ML-r2SCAN meta-GGA gives CoZr4O9 (P321) a mean electron effective mass of 9 electron masses.